{"formula": "CuPd(110) on BaO-ended BaTiO3(001) (cubic perovskite structure)", "xc": "ML-r2SCAN+rVV10 with HSE06 band edges", "n-type SBH [eV]": 1.97}